Crystal & Space group & Case & Method & Remark & Result \\
\hline
rhombohedral MnPd$_2$Al$_4$ & R-3m, No. 166 & (10-14) surface plane & ML-r2SCAN meta-GGA & - & surface energy 1.54 J m⁻² \\
triclinic BaYV$_4$BSe$_{10}$ & P-1, No. 2 & calculated at 300 K & ML-r²SCAN+rVV10 & - & isotopically pure lattice thermal conductivity 1.05 W m⁻¹ K⁻¹ \\
Pt2Ga3 on ZnO(000-1) & - & - & ML-r²SCAN with HSE06 band edges & this method failed a lab check & Schottky barrier to the conduction band 0.11 eV \\
tetragonal SiTeSe & I4$_1$/acd, No. 142 & point defect P$_\text{Si}$, Δμ at the growth limit of lowest defect ΔH$_f$ & ML-r²SCAN+rVV10 with HSE06 band edges & further charges may be stable & E$_{form}$ (E$_F$ at midgap) 1.00 eV \\
ML SnSe/CoSi$_2$ (111) & - & - & ML-r²SCAN+rVV10 & - & unrelaxed work of adhesion 0.94 J m⁻² \\
Al2P3N7 & P-421m & - & ML-r2SCAN meta-GGA & without LO-TO splitting & highest optical phonon frequency at Γ 1231 1/cm \\
monoclinic K$_2$PrSbS$_4$ & P2$_1$, No. 4 & (1 0 1) surface plane & ML-r²SCAN+rVV10 & - & surface energy 0.42 J m⁻² \\
tetragonal TiOTe & P4/nmm, No. 129 & - & ML-HSE06 hybrid DFT & without LO-TO splitting & highest optical phonon frequency at Γ 582 1/cm \\
orthorhombic Al$_5$Ga$_9$SbP$_{13}$ & Imm2, No. 44 & point defect Vac$_\text{P}$ & ML-HSE06 hybrid DFT & further charges may be stable & (+/0) donor level above the valence band 1.01 eV \\
tetragonal SrFeGe & P4/nmm, No. 129 & (1 0 1) surface plane & an ML model of the study of adsorption in HSE06+D4 (starting from r²SCAN's structures) & - & O adsorption energy (HSE06+D4) -1.57 eV \\
amorphous Al$_2$O$_3$-ZrO$_2$-TiO$_2$ (molar ratio 35.1:45.9:18.9) & - & - & ML-r²SCAN+rVV10 & a learned potential made the glass & density ρ 4.20 g cm⁻³ \\
YAl3C3 & P63/mmc & P on C's site & ML-r²SCAN with HSE06 band edges & further charges may be stable & (0/-) acceptor level above the valence band 0.92 eV \\
Ca3Cr on amorphous ZrO2 & - & - & ML-r2SCAN meta-GGA & a learned potential made the glass; this method failed a lab check & Φ$_m$,eff 3.56 eV \\
amorphous TiO$_2$-Lu$_2$O$_3$-Nb$_2$O$_5$-TeO$_2$ (molar ratio 44.9:14.1:14.1:26.9) & - & - & ML-r²SCAN with HSE06's shift & a learned potential made the glass; this method failed a lab check & predicted optical band gap (Tauc) 3.97 eV \\
amorphous GeO$_2$-doped In$_2$O$_3$ (7.7 mol% GeO$_2$) & - & - & ML-r²SCAN+rVV10 & a learned potential made the glass & elastic modulus 108 GPa \\
Sr3Lu(BO3)3 & R-3 & - & ML-r2SCAN meta-GGA & - & ε$_{inf}$ 3.03 \\
rhombohedral BaMg$_2$(PO$_4$)$_2$ & R-3, No. 148 & - & ML-r2SCAN meta-GGA & - & formation energy from the elements -2.98 eV atom⁻¹ \\
rhombohedral Zn$_3$CrO$_6$ & R-3, No. 148 & (01-18) surface plane & ML-r²SCAN+U & - & VBM depth below vacuum 6.53 eV \\
ML MoSe$_2$/PdTe$_2$ & - & - & ML-r²SCAN+rVV10 with HSE06 band edges & this method failed a lab check & Schottky barrier to the conduction band 0.92 eV \\
monoclinic Y$_2$SiO$_5$ & C2/c, No. 15 & point defect Mg$_\text{Y}$ & ML-r²SCAN with HSE06 band edges & further charges may be stable & (0/-) acceptor level above the valence band 1.66 eV \\
cubic MgZn$_7$S$_8$ & F-43m, No. 216 & point defect Zn$_\text{S}$ & ML-DD-RSH-CAM & further charges may be stable & (0/-) acceptor level above the valence band 3.59 eV \\
Cu(001) on CaSnO3(001) (orthorhombic perovskite structure) & - & - & ML-r²SCAN+rVV10 with HSE06 band edges & - & Schottky barrier to the conduction band 0.78 eV \\
triclinic SrVF$_6$ & P-1, No. 2 & - & ML-HSE06 hybrid DFT & - & predicted electronic band gap 3.23 eV \\
rhombohedral BaSn$_4$(PO$_4$)$_6$ & R-3, No. 148 & (21-34) surface plane & ML-r2SCAN meta-GGA & - & surface energy 1.15 J m⁻² \\